Learned estimates of DFT results for materials that may not exist (not calculations):

PdBi2/monolayer zirconium triselenide junction
functional: ML-r2SCAN+rVV10 with HSE06 band edges
remark: this method failed a lab check
n-type Schottky barrier: 0.4 eV

MgV2Se4 (C2/m)
functional: ML-DFT-HSE06
estimated E_gap: 1.1 eV

CaScFe2Si2C (Cm)
functional: ML-DFT-r2SCAN
Drude plasma energy ħΩ_p: 2.2 eV

Mg6Zr3Ni2IrPt8 (Cmcm), (100) facet
functional: ML-DFT-r2SCAN
work function φ: 4.3 eV

AlAsSb (Sb content 43.75%)/gallium antimonide heterostructure on a (110) Al0.125Ga0.875Sb substrate
functional: ML-HSE06 + spin-orbit coupling
remark: this method failed a lab check
ΔE_v (AlAs0.5625Sb0.4375 relative to GaSb): -0.6 eV

HfTi2N2 (C2/m), (010) facet
functional: ML-RPBE
RPBE-calculated hydrogen adsorption energy ΔE_H*: -0.7 eV

gallium phosphide (111)B/AlInN2(100) [wurtzite (11-20)] interface
functional: ML-r2SCAN+rVV10
remark: this method failed a lab check
ideal work of separation: 2.0 J/m^2

B3CO6 (C2)
functional: ML-DFT-r2SCAN
electronic dielectric permittivity ε_el (r2SCAN meta-GGA): 2.5

C19H13IN2O2 (P2_1)
functional: ML-r2SCAN, quasi-harmonic to first order
direction-averaged linear expansion coefficient α_L(300 K) computed with the r2SCAN functional: 21 ppm/K

BaPtZn (P63/mmc)
functional: ML-DFT-r2SCAN
formation energy per atom: -0.7 eV atom⁻¹

Y4Co19Ir (Imm2)
functional: ML-DFT-r2SCAN
formation energy per atom: -0.1 eV atom⁻¹

CaTlAl3 (I4mm), neutral vacant Tl site, Tl-rich limit
functional: ML-DFT-r2SCAN
defect formation energy: 0.7 eV

amorphous Ba–Hf–Sc–O (28.3 at.% Ba, 10.5 at.% Hf, 4.8 at.% Sc and 56.4 at.% O)
functional: ML-r2SCAN with HSE06's shift
remark: a learned potential made the glass; this method failed a lab check
estimated optical band gap E_g from the Tauc plot: 4.5 eV

Ag2H12SeN4O4 (P-42_1c)
functional: ML-DFT-HSE06
estimated E_gap: 3.9 eV

Hf4ThGa7Ru2 (Immm)
functional: ML-DFT-r2SCAN
Drude plasma energy ħΩ_p: 2.7 eV

CaMo/zirconia stack
functional: ML-DFT-r2SCAN
remark: a learned potential made the glass; this method failed a lab check
effective work function (EWF): 3.6 eV

amorphous Bi–Al–O (25.2 at.% Bi, 14.8 at.% Al and 60 at.% O)
functional: ML-r2SCAN+rVV10
remark: a learned potential made the glass
energy of formation: -2.0 eV atom⁻¹

Be2TiSiN4 (Pc), temperature: 300
functional: ML-DFT-r2SCAN
mean κ_lat at 300 K with no phonon–isotope scattering (r2SCAN phonon BTE): 53 W m⁻¹ K⁻¹

amorphous Cu3W2
functional: ML-DFT-r2SCAN
remark: a learned potential made the glass
mass density ρ_m: 13.7 g cm⁻³

ScWO4 (P2/c)
functional: ML-r2SCAN+U
average linear thermal expansion coefficient at 300 K: 5 ppm/K

amorphous Al–Zr–Hf–Y–O–N (32.2 at.% Al, 4.1 at.% Zr, 2.5 at.% Hf, 2.5 at.% Y, 45.8 at.% O and 12.9 at.% N)
functional: ML-r2SCAN+rVV10
remark: a learned potential made the glass
mass density ρ_m: 4.1 g cm⁻³

Ni2Sn (Pnma)
functional: ML-DFT-HSE06
estimated E_gap: 0.0 eV

SnSe (tin selenide) (Cmc2_1)
functional: ML-r2SCANh
electronic part of the relative permittivity (ε_el): 14

ruthenium(11-20)/monolayer arsenene junction
functional: ML-r2SCAN+rVV10
ideal work of separation (unrelaxed): 4.7 J/m^2